Surrogate-model predictions

* PdCu3(111) (Pm-3m) on top of ScAlN2(100) (Pmc2_1) [wurtzite (11-20)]: ML-estimated r2SCAN+rVV10 (remark: this method failed a lab check: work of separation) work per unit area to separate the interface into two free surfaces 1.95 J/m2
* TaB2(10-12) (P6/mmm) on top of YAg(110) (Pm-3m): ML-estimated r2SCAN+rVV10 work per unit area to separate the interface into two free surfaces 3.36 J/m2